ordered Hf0.75Zr2.25BSe0.5S1.5 (P4/m) by ML-r2SCAN meta-GGA (remark: without LO-TO splitting) => maximum zone-center phonon frequency (no LO-TO splitting) 591 1/cm